Estimates, from a fitted model

Table. ML-estimated thermal conductivity [W/(cm K)].
TiSiTe3 0.0147
orthorhombic Ba3Ir2O7 (Ccce) 0.0222
Ti0.99Sc0.01O2 0.072
rhombohedral CrRbS2 (R3m) 0.0214
Mg5O6V2 0.088
BaNa2Se2O8 0.0155
cubic Gd2.92Pb0.08Fe5O12 (Ia-3d) 0.0453
GeP10Pt4 0.145
tetragonal Nb3GaSb2W2 (I4/mcm) 0.085
SmCoSn 0.0225
GdSbO4 0.057
Pb0.72Cd0.28Te 0.0074
VFe2B 0.354
Pt3Ge2O6 0.264
AlGeS3 0.0287
Y2Ge4S11 0.0175
Si3Bi4Se12 0.0072
GdAl3S6 0.0139
Be0.3Zn0.7SnSbAs 0.0202
Zn0.95Ba0.05Se 0.0481
PrMgYb4 0.0296
CdSe0.15Te0.85 0.0222
CaMg0.99Mn0.01C2O6 0.057
Si0.99In0.01 (Fd-3m) 0.58